Approximate values from a learned model (not first-principles results).

1. Zn0.5625Cd0.4375S/AlAs0.3125P0.4375Sb0.25 heterojunction (substrate: AlAs0.6875Sb0.3125(110)): ML-HSE06 with spin–orbit coupling (remark: this method failed a lab check) conduction band lineup (second layer measured from the first layer) 0.54 eV